# Machine-learning estimates for real and hypothetical materials

[ML-G0W0 with spin-orbit coupling] AlPtSc (P6_3mc, no. 186): predicted band gap = 0.72 eV
[ML-hybrid DFT (HSE06)] CdGa4P4S (R3m, no. 160), Zn incorporated on the Ga sublattice (remark: further charges may be stable): transition level above valence band (0/-1) = 0.06 eV